Output of a DFT surrogate for real and hypothetical materials (not calculations)

Calculations on P on S's site in ZnS (R3m) with ML-r2SCAN with HSE06 band edges (remark: further charges may be stable) yield a (0/-) CTL above the VBM of 1.0 eV.
Calculations on a titanium dopant on an aluminum site in triclinic BaAl2(P2O7)2 (P-1) with ML-HSE06 hybrid DFT (remark: further charges may be stable) yield a (0/-) CTL above the VBM of 6.3 eV.
With ML-HSE06 hybrid DFT, we obtain for Lu vacancy in Lu2MgZrS6 (C2/m) (remark: further charges may be stable) a (0/-) CTL above the VBM of 0.7 eV.
Calculations on a silver dopant on a silicon site in monoclinic Cu2ZnSiSe2S2 (C2) with ML-r2SCAN with HSE06 band edges (remark: further charges may be stable) yield a (0/-) CTL above the VBM of 0.5 eV.
With ML-DD-RSH-CAM, we obtain for interstitial Bi in BiAsO4 (P3121) (remark: further charges may be stable) a (0/-) CTL above the VBM of 4.6 eV.
Calculations on a barium vacancy defect in trigonal BaCa5As4 (P-3m1) with ML-r2SCAN with HSE06 band edges (remark: further charges may be stable) yield a (0/-) CTL above the VBM of 0.1 eV.
With ML-r2SCAN with HSE06 band edges, we obtain for an yttrium vacancy defect in orthorhombic NaYO2 (Pna2_1) (remark: further charges may be stable) a (0/-) CTL above the VBM of 1.6 eV.
Calculations on Co on Be's site in Ag6Be3As4S12 (R3) with ML-r2SCAN with HSE06 band edges (remark: further charges may be stable) yield a (0/-) CTL above the VBM of 1.7 eV.